| Formula | Functional | Remark | Electron barrier from the first layer into the second [eV] |
|---|---|---|---|
| In0.25Ga0.75As0.3125Sb0.6875/InAs0.625P0.375 heterojunction, coherently strained to (001)-oriented AlSb | ML-HSE06+SOC | this method failed a lab check | -0.3 |
| Hg0.625Zn0.375S0.8125Te0.1875/In0.6875Al0.3125As heterojunction, coherently strained to (001)-oriented InP | ML-HSE06+SOC | this method failed a lab check | 0.6 |
| Al0.875Ga0.125As0.1875P0.6875Sb0.125/In0.1875Al0.8125As0.4375P0.5625 on GaAs(001) | ML-HSE06+SOC | this method failed a lab check | 0.1 |
| In0.5625Al0.3125Ga0.125Sb/In0.6875Al0.3125Sb heterojunction, coherently strained to (001)-oriented In0.25Al0.75Sb | ML-HSE06+SOC | this method failed a lab check | 0.0 |